Estimated by a model fitted to DFT

tetragonal NbTe4(110)/bct In(001) interface / ML-predicted r2SCAN+rVV10 / work of separation: 0.66 J/m²
cubic YSe(100)/cubic Rb2O(111) interface / ML-predicted r2SCAN+rVV10 (remark: this method failed a lab check: work of separation) / work of separation: 0.26 J/m²